Machine-learning estimates, not calculations

tetragonal Ta$_2$Ni(101) on bcc Li(100) | surrogate r2SCAN+rVV10 | interfacial work of separation: 2.6 J/m^2
cubic MgAu(110) on trigonal BeF$_2$(10$\bar{1}$1) | surrogate r2SCAN+rVV10 (remark: this method failed a lab check: work of separation) | interfacial work of separation: 0.7 J/m^2
hexagonal LaGa$_2$(0001) on hexagonal YGa$_2$(11$\bar{2}$0) | surrogate r2SCAN+rVV10 | interfacial work of separation: 2.8 J/m^2
CoAl(110) bonded to Mo$_5$Si$_3$(101) | surrogate r2SCAN+rVV10 (remark: this method has passed no lab check, and failed one on pairs that react) | interfacial work of separation: 4 J/m^2